| compound | symmetry | functional | remark | estimated electronic band gap [eV] |
|---|---|---|---|---|
| TaTi3Cu5Si2S7 | P3m1 | ML-r²SCAN | - | 0.00 |
| Ca₂PtAu₃Sr₄ | P4̄m2, #115 | ML-r²SCAN | - | 0.00 |
| RhMn₉Si₄ | I4/mcm, #140 | ML-r²SCAN | - | 0.00 |
| Mo₅W₅C₄O₄ | Pnma, #62 | ML-r²SCAN | - | 0.00 |
| MgScSiPtS4 | Cm | ML-r²SCAN+rVV10 | - | 0.24 |
| La₂Sc₇W₂C₁₁ | C2/m, #12 | ML-r²SCAN+rVV10 | - | 0.00 |
| Ta₄NS₅ | C2/m, #12 | ML-r²SCAN | - | 0.00 |
| Ta₆CrMn₅ | Cmmm, #65 | ML-r²SCAN | - | 0.00 |
| CaLaNi8C2 | P6/mmm | ML-r²SCAN | - | 0.00 |
| Pd₆Cu₅As | Immm, #71 | ML-r²SCAN | - | 0.00 |
| CaHf₂Ge | Cmcm, #63 | ML-r²SCAN | - | 0.00 |
| Pb₃GeO₄ | Amm2, #38 | ML-r²SCAN | - | 1.54 |
| Rb3Nb2Ni3Ag3Au3F2 | Pmmm | ML-r²SCAN | - | 0.00 |
| Cs₂CrO₄ | Pnma, #62 | ML-r²SCAN+rVV10 | - | 3.48 |
| Y2Co2Se5 | P-4m2 | ML-r²SCAN+rVV10 | - | 0.11 |
| Ni₂As₂O₇ | P1, #1 | ML-r²SCAN+U | - | 3.09 |
| Nb₂Pt₉In | P4/mmm, #123 | ML-r²SCAN | - | 0.00 |
| Rb₂TlPuCl₆ | P4/mmm, #123 | ML-r²SCAN+rVV10 | - | 1.03 |
| Ca₂Sc₆Mn₂Ga₂CoRu₃ | R3̄m, #166 | ML-r²SCAN | - | 0.00 |
| CaLa4Ag5 | P4/mmm | ML-r²SCAN | - | 0.00 |
| Ta₃BeB₅ | Amm2, #38 | ML-r²SCAN | - | 0.00 |
| TbHfVN₄ | Cmcm, #63 | ML-r²SCAN | 4f levels left out | 0.59 |
| CoIrGaAl | P4mm, #99 | ML-r²SCAN | - | 0.00 |
| Hf35FeSb21As8 | P3 | ML-r²SCAN | - | 0.00 |